| crystal | method | valence-band edge of the film above that of the substrate [eV] |
|---|---|---|
| rhombohedral RbLuS2 (10-14)/antifluorite Na2Te (110) interface | ML-r²SCAN+rVV10 with HSE06 band edges | -0.3 |
| tetragonal Cu2ZnSnSe4 (100)/orthorhombic RuP2 (101) interface | ML-r²SCAN+rVV10 with HSE06 band edges | -0.1 |